Machine-learning estimates, not calculations

Formula	Functional	Remark	Result
hexagonal MnBi (10-10) covered by fcc Ag (100)	ML-r²SCAN+rVV10	-	interface separation energy 1.29 J/m²
L12 Ni3Si (111) covered by bcc V (111)	ML-r²SCAN+rVV10	-	interface separation energy 4.31 J/m²
cubic InP (110) covered by Heusler Co2FeGa (100)	ML-r²SCAN+rVV10	this method failed a lab check: work of separation	interface separation energy 2.46 J/m²
P63/mmc Re(0001) on Fm-3m Rh2P(111)	ML-r²SCAN+rVV10	-	interface separation energy 3.57 J/m²
hexagonal C (0001) covered by rock-salt TbTe (100)	ML-r²SCAN+rVV10	-	interface separation energy 0.17 J/m²
cubic ZnSe (110) covered by orthorhombic BaB2Se6 (001)	ML-r²SCAN+rVV10	-	interface separation energy 0.24 J/m²
rhombohedral LiPb (10-11) covered by tetragonal Ir3Si (001)	ML-r²SCAN+rVV10	-	interface separation energy 2.79 J/m²
Mg(0001) on NbSi2(11−21) (C40 structure)	ML-r²SCAN+rVV10	this method has passed no lab check, and failed one on pairs that react	work of interfacial separation per unit area 2 J/m²
WC-type ZrTe (11-20) covered by tetragonal Sn (101)	ML-r²SCAN+rVV10	-	interface separation energy 1.39 J/m²
P63/mmc AuSn(10-11) on Pm-3m CoAl(110)	ML-r²SCAN+rVV10	-	interface separation energy 2.47 J/m²
η′-Cu6Sn5 (001) covered by orthorhombic ScGe2 (010)	ML-r²SCAN+rVV10	-	interface separation energy 2.03 J/m²
tetragonal Cu2CdSnS4 (001) covered by hexagonal CuScO2 (11-20)	ML-r²SCAN+rVV10	-	interface separation energy 0.77 J/m²
tetragonal Bi2O2Te (103) covered by cubic HfN (100)	ML-r²SCAN+rVV10	this method failed a lab check: work of separation	interface separation energy 1.98 J/m²
P63/mmc TaS2(0001) on P63/mmc Er(0001)	ML-r²SCAN+rVV10	-	interface separation energy 3.25 J/m²
Al2SiO5 (001) (andalusite structure) covered by Cr (110)	ML-r²SCAN+rVV10	this method failed a lab check: a work of adhesion's change between two substrates	work of interfacial separation per unit area 1.56 J/m²
F-43m BeTe(110) on C2/m Al2O3(100)	ML-r²SCAN+rVV10	-	interface separation energy 0.27 J/m²
η′-Cu6Sn5 (110) covered by B2 PrMg (110)	ML-r²SCAN+rVV10	-	interface separation energy 2.22 J/m²
antifluorite Na2Te (111) covered by rhombohedral B (10-11)	ML-r²SCAN+rVV10	-	interface separation energy 1.09 J/m²
fcc Cu (100) covered by bcc Mo (100)	ML-r²SCAN+rVV10	-	interface separation energy 3.69 J/m²
rhombohedral NaHoS2 (10-14) covered by CsCl-type ThTe (110)	ML-r²SCAN+rVV10	this method failed a lab check: work of separation	interface separation energy 1.13 J/m²
cubic CdS (110) covered by tetragonal PtS (101)	ML-r²SCAN+rVV10	-	interface separation energy 0.85 J/m²
fcc Ag (110) covered by bcc Ta (111)	ML-r²SCAN+rVV10	-	interface separation energy 3.31 J/m²
P-6m2 WC(11-20) on P63/mmc Ru(10-11)	ML-r²SCAN+rVV10	-	interface separation energy 6.21 J/m²
Fm-3m Rh2P(110) on Cmcm YSi(010)	ML-r²SCAN+rVV10	-	interface separation energy 3 J/m²
tetragonal PrOBr (001) covered by ZrSi2-type HfGe2 (010)	ML-r²SCAN+rVV10	this method failed a lab check: work of separation	interface separation energy 0.37 J/m²
P6/mmm NbAu2(11-20) on P63mc PbI2(0001) [4H polytype]	ML-r²SCAN+rVV10	this method failed a lab check: work of separation	interface separation energy 0.63 J/m²
fcc Al (100) covered by tetragonal MnIr (112)	ML-r²SCAN+rVV10	-	interface separation energy 3.95 J/m²
hexagonal YCu5 (10-10) covered by orthorhombic Nb3B4 (001)	ML-r²SCAN+rVV10	-	interface separation energy 3.7 J/m²
orthorhombic Co2Si (001) covered by fcc Ni (100)	ML-r²SCAN+rVV10	-	interface separation energy 4.58 J/m²
orthorhombic LaGaO3 (100) covered by orthorhombic SrNbO3 (100)	ML-r²SCAN+rVV10	this method failed a lab check: work of separation	interface separation energy 3.07 J/m²
HfO2 (100) (polar orthorhombic hafnia structure) covered by Os (0001)	ML-r²SCAN+rVV10	this method failed a lab check: a work of adhesion's change between two substrates	work of interfacial separation per unit area 1.74 J/m²
Ce(111) on ReB2(11−20) (rhenium diboride structure)	ML-r²SCAN+rVV10	this method has passed no lab check, and failed one on pairs that react	work of interfacial separation per unit area 4.23 J/m²